{"formula": "FH₄Pd₃Pt₄", "sg": "#11", "xc": "ML-DFT-r2SCAN", "phonon-limited resistivity at 300 K [μΩ cm]": 16.9}